* InAlAs (In content 87.5%)/In₀.₁₂₅Al₀.₇₅Ga₀.₁₂₅As₀.₀₆₂₅P₀.₀₆₂₅Sb₀.₈₇₅ heterojunction, coherently strained to (001)-oriented In₀.₉₃₇₅Al₀.₀₆₂₅P: ML-HSE06+SOC (remark: this method failed a lab check) electron barrier from the first layer into the second 0.84 eV